- Fe3Tc on amorphous ZrO2: ML-r2SCAN (remark: a learned potential made the glass) rigid work of separation 2.4 J/m^2
- amorphous Ti–In–Ga–La–O (12.4 at.% Ti, 12.4 at.% In, 8.3 at.% Ga, 4.5 at.% La and 62.5 at.% O): ML-r²SCAN+rVV10 (remark: a learned potential made the glass) dens. 5.5 g cm⁻³
- amorphous Al57Si43 oxynitride with 27% N: ML-HSE06 (remark: a learned potential made the glass) estimated bandgap with tail states 4.4 eV
- amorphous GaGeAsSe (atomic ratio Ga:Ge:As:Se = 24:16:25:35): ML-r²SCAN with HSE06's shift (remark: a learned potential made the glass; this method failed a lab check) estimated optical gap E_opt from Tauc extrapolation 1.1 eV
- HgZnP (space group Pna21), (110) surface: ML-r2SCAN γ_surf 0.4 J/m^2
- Au1 Cu6 Pt5 (space group Cmmm, No. 65): ML-r2SCAN modulus of rigidity 61 GPa
- crystalline V on amorphous HfSiO4: ML-r2SCAN (remark: a learned potential made the glass; this method failed a lab check) effective workfunction Φ_eff 4.1 eV
- Cs3CuO6 (space group P-1), (012) surface, from the bulk band edges: ML-HSE06 ionization energy 4.8 eV
- N5 Sc1 Si3 (space group Pna21, No. 33): ML-r2SCAN formation energy -1.4 eV atom⁻¹
- junction between AlAs0.9375P0.0625 and aluminum arsenide, coherently strained to (001)-oriented In0.125Ga0.875As: ML-HSE06+SOC (remark: this method failed a lab check) CBM of AlAs relative to AlAs0.9375P0.0625 0.0 eV
- monolayer molybdenum disulfide/zinc (10-10): ML-r²SCAN+rVV10 unrelaxed W_sep 0.4 J/m^2
- amorphous SnAsSbTe (atomic ratio Sn:As:Sb:Te = 6:22:46:26): ML-r²SCAN+rVV10 (remark: a learned potential made the glass) Young's modulus of elasticity 29 GPa